Output of a DFT surrogate for possibly hypothetical materials (not first-principles results):

the CaBi₂/zinc oxide (0001̄) interface was studied in ML-DFT-r2SCAN, where its interfacial energy σ equals -1.38 J m⁻².